Machine-learning estimates, not calculations

The Na_i defect as a nearest neighbour of a single Ga interstitial in β-Ga2O3 was studied in ML-HSE06, where its binding energy (positive if they attract) (Ga_i(+3) + Na_i(+1) → Ga_i–Na_i(+4)) equals -0.87 eV.